Formula; Symmetry; Functional; Interband ε2 (2 eV)
PdNi₃Sr₂N₄; P4̄m2, No. 115; ML-r2SCAN; 8.5
Pt₃IrHf₄; Fmmm, No. 69; ML-r2SCAN; 17.8
BaPd2P3; C2/m; ML-r2SCAN; 11.8
In₂Ni₇Sn₃; R3̄m, No. 166; ML-r2SCAN; 14.1
Sm15Zn6In9Pd10Pt5; P-62m; ML-r2SCAN; 17.3
InWTi₃; C2/m, No. 12; ML-r2SCAN; 24.8
Tb3Sc2Cr10Ge6Bi4; P4mm; ML-r2SCAN; 19.2
Sc7Au3C2; Cmmm; ML-r2SCAN; 14.3